Machine-learning estimates, not calculations

According to ML-predicted HSE06, a nearest-neighbor pair of a Cl atom at an interstitial site and a N_O substitution in α-Al2O3 (remark: shallow levels aren't counted) has a +4/+2 ionization level above the VBM of 0.62 eV.
According to estimated HSE06, a complex of S at an O site and a Cr atom at an interstitial site in monoclinic HfO2 has a charge-conserving binding energy for S_O(0) + Cr_i(-1) → S_O–Cr_i(-1) of 0.62 eV.
At the ML-estimated HSE06 level, Be replacing a Si atom next to In substituting for C in 4H-SiC shows a binding energy (attraction positive) for Be_Si(0) + In_C(+2) + h⁺ → Be_Si–In_C(+3) of 3.42 eV.